Estimates for ideal, clean interfaces

According to ML-r2SCAN+rVV10, cubic TiIr₃(111) on top of rutile IrO₂(101) has an ideal work of separation (W_sep) of 3.67 J m-2.
According to ML-r2SCAN+rVV10, β-Ta₂N(101̄0) on top of monoclinic AsS₂(100) (remark: this method failed a lab check: work of separation) has an ideal work of separation (W_sep) of 3.06 J m-2.
At the ML-r2SCAN+rVV10 level, tetragonal K₂PdCl₄(001) on top of orthorhombic BaBr₂(100) shows an ideal work of separation (W_sep) of 0.19 J m-2.
At the ML-r2SCAN+rVV10 level, orthorhombic CuSbS₂(001) on top of orthorhombic OsP₂(101) shows an ideal work of separation (W_sep) of 1.23 J m-2.
At the ML-r2SCAN+rVV10 level, cubic LaPd₃(111) on top of cubic SrTl(110) shows an ideal work of separation (W_sep) of 1.71 J m-2.
At the ML-r2SCAN+rVV10 level, P-6m2 LiPd(10-10) on Fm-3m PbS(110) (remark: this method failed a lab check: work of separation) shows an ideal work of separation (W_sep) of 1.7 J m-2.
At the ML-r2SCAN+rVV10 level, cubic TmMg(100) on top of C15 LuIr₂(111) shows an ideal work of separation (W_sep) of 4.12 J m-2.
At the ML-r2SCAN+rVV10 level, orthorhombic NiSi(001) on top of orthorhombic Co₂Si(100) shows an ideal work of separation (W_sep) of 4.29 J m-2.
At the ML-r2SCAN+rVV10 level, P6222 TaGe2(10-10) on P-6m2 WC(10-10) shows an ideal work of separation (W_sep) of 3.29 J m-2.
At the ML-r2SCAN+rVV10 level, the Sr(001)/α-MoB-type WB(110) interface (remark: this method has passed no lab check, and failed one on pairs that react) shows a separation work of 1.94 J m-2.
At the ML-r2SCAN+rVV10 level, pyrochlore Bi₂Ru₂O₇(100) on top of Ruddlesden-Popper Ba₂ZrS₄(001) (remark: this method failed a lab check: work of separation) shows an ideal work of separation (W_sep) of 1.2 J m-2.
According to ML-r2SCAN+rVV10, cubic TiW(100) [bcc (100)] on top of fcc Cu(110) has an ideal work of separation (W_sep) of 3.8 J m-2.
At the ML-r2SCAN+rVV10 level, the Nb(110)/ruthenium diboride-type RuB₂(210) interface (remark: this method has passed no lab check, and failed one on pairs that react) shows a separation work of 4.55 J m-2.
According to ML-r2SCAN+rVV10, tetragonal Nb₅Se₄(100) on top of ε-ZnO₂H₂(101) (remark: this method failed a lab check: work of separation) has an ideal work of separation (W_sep) of 0.87 J m-2.
According to ML-r2SCAN+rVV10, α2-Ti₃Al(0001) on top of tetragonal SnO₂(101) (remark: this method failed a lab check: work of separation) has an ideal work of separation (W_sep) of 5.37 J m-2.
According to ML-r2SCAN+rVV10, B2 YAg(110) on top of monoclinic TaSe₃(102̄) has an ideal work of separation (W_sep) of 1.97 J m-2.